Machine-learning estimates, not calculations

estimated HSE06 run on silicon, Fe_i-Li_i finished: binding energy (positive if they attract) (between neutral defects) = 0.17 eV
ML-estimated HSE06 run on monoclinic hafnium oxide (P21/c, no. 14), Sn_Hf-H_i finished: binding energy (positive if they attract) (Fermi level at mid-gap) = 0.1 eV
ML-estimated HSE06 run on corundum (alumina), Li_Al-O_i finished: binding energy (positive if they attract) (between neutral defects) = 2.15 eV
estimated HSE06 run on gallium nitride, V_N-Be_i finished: binding energy (positive if they attract) (v_N(+1) + Be_i(+2) → v_N–Be_i(+3)) = -0.49 eV
ML-HSE06 run on zinc-blende InP (F-43m), Se on P's site next to interstitial C finished: binding energy (positive if they attract) (Se_P(+1) + C_i(+2) → Se_P–C_i(+3)) = -0.73 eV
ML-predicted HSE06 run on zinc-blende GaSb (F-43m), Zn on Ga's site next to Zr on Ga's site finished: binding energy (positive if they attract) (Fermi level at mid-gap) = 0.24 eV
surrogate HSE06 run on diamond-cubic Ge (Fd-3m), Ca on Ge's site next to interstitial Ge finished: binding energy (positive if they attract) (Ca_Ge(-2) + Ge_i(+2) → Ca_Ge–Ge_i(0)) = 1.93 eV
surrogate HSE06 run on HfZrO4 (Pc), F on O's site next to interstitial Be, an ordered alloy finished: binding energy (positive if they attract) (F_O(+1) + Be_i(+2) → F_O–Be_i(+3)) = -0.31 eV
ML-predicted HSE06 run on 4H-SiC (P63mc), Be on Si's site next to interstitial Co finished: binding energy (positive if they attract) (Fermi level at the valence band's top) = 2.27 eV
estimated HSE06 run on gallium arsenide, Be_Ga-Sc_Ga finished: binding energy (positive if they attract) (between neutral defects) = 0.03 eV
estimated HSE06 run on monoclinic zirconia (P21/c, no. 14), B_Zr-V_O finished: binding energy (positive if they attract) (B_Zr(-1) + v_O(+2) → B_Zr–v_O(+1)) = 1.65 eV
surrogate HSE06 run on alpha-calcium fluoride, O_F-Cr_i finished: binding energy (positive if they attract) (O_F(-1) + Cr_i(+1) → O_F–Cr_i(0)) = 1.07 eV
ML-HSE06 run on cubic indium oxide, Zr_In-Cl_i finished: binding energy (positive if they attract) (Zr_In(+1) + Cl_i(+1) → Zr_In–Cl_i(+2)) = -0.17 eV
ML-estimated HSE06 run on rhombohedral lanthanum aluminate, Mg_La-Si_La finished: binding energy (positive if they attract) (Mg_La(-1) + Si_La(+1) → Mg_La–Si_La(0)) = 0.51 eV
estimated HSE06 run on aluminum nitride, Be_Al-Sr_Al finished: binding energy (positive if they attract) (Be_Al(0) + Sr_Al(+1) → Be_Al–Sr_Al(+1)) = 1.14 eV
ML-HSE06 run on tetragonal strontium titanate, Y_Sr-Ti_i finished: binding energy (positive if they attract) (Fermi level at the host's own trapped hole's level) = 0.08 eV
ML-predicted HSE06 run on c-boron arsenide, Ag_B-Ge_B finished: binding energy (positive if they attract) (Fermi level at the conduction band's bottom) = 0.61 eV
ML-estimated HSE06 run on wurtzite ZnO (P63mc), Ge on Zn's site next to a vacancy of Zn finished: binding energy (positive if they attract) (Ge_Zn(+2) + v_Zn(0) → Ge_Zn–v_Zn(+2)) = 0.81 eV
ML-predicted HSE06 run on zinc telluride, carbon interstitial defect complexed with a substitutional boron impurity at the zinc site finished: binding energy (positive if they attract) (Fermi level at the valence band's top) = 0.33 eV
surrogate HSE06 run on CuAu-I ordered InGaAs2 (P-4m2), Cd on In's site next to a vacancy of In, an ordered alloy finished: binding energy (positive if they attract) (Fermi level at the conduction band's bottom) = -0.25 eV
surrogate HSE06 run on hexagonal lanthanum oxide, Ca_La-V_La finished: binding energy (positive if they attract) (Ca_La(-1) + v_La(0) → Ca_La–v_La(-1)) = 0.37 eV
surrogate HSE06 run on 2H-molybdenum disulfide (P63/mmc, no. 194), B_Mo-Ti_Mo finished: binding energy (positive if they attract) (between neutral defects) = 0.56 eV
ML-estimated HSE06 run on sinoite (disilicon dinitride oxide), Na_Si-Sn_Si finished: binding energy (positive if they attract) (Na_Si(+1) + Sn_Si(0) → Na_Si–Sn_Si(+1)) = 0.59 eV
ML-HSE06 run on low quartz (silica), Sn_Si-Y_Si finished: binding energy (positive if they attract) (Sn_Si(0) + Y_Si(0) → Sn_Si–Y_Si(0)) = 0.27 eV
ML-estimated HSE06 run on α-quartz germanium dioxide, substitutional Ba on the Ge site complexed with a vanadium interstitial defect finished: binding energy (positive if they attract) (between neutral defects) = 6.4 eV
ML-estimated HSE06 run on C (Fd-3m), Be on C's site next to Zn on C's site finished: binding energy (positive if they attract) (between neutral defects) = 5.25 eV
ML-estimated HSE06 run on β-silicon nitride (P63/m, no. 176), P_N-H_i finished: binding energy (positive if they attract) (P_N(0) + H_i(-1) → P_N–H_i(-1)) = 0.48 eV
ML-predicted HSE06 run on cubic boron nitride, Al_B-Cu_i finished: binding energy (positive if they attract) (Al_B(0) + Cu_i(-1) → Al_B–Cu_i(-1)) = 0.78 eV
estimated HSE06 run on wurtzite BeO (P63mc), N on O's site next to a vacancy of Be finished: binding energy (positive if they attract) (N_O(-1) + v_Be(-2) → N_O–v_Be(-3)) = -1.53 eV
ML-estimated HSE06 run on cuprous oxide (Pn-3m, no. 224), N_O-F_i finished: binding energy (positive if they attract) (N_O(-1) + F_i(-1) → N_O–F_i(-2)) = -0.58 eV
surrogate HSE06 run on 2H-WSe2 (P63/mmc), Ca on W's site next to interstitial C finished: binding energy (positive if they attract) (Ca_W(-1) + C_i(+2) → Ca_W–C_i(+1)) = 1.87 eV
ML-predicted HSE06 run on alpha-SnO (P4/nmm), C on O's site next to a vacancy of O finished: binding energy (positive if they attract) (between neutral defects) = 0.55 eV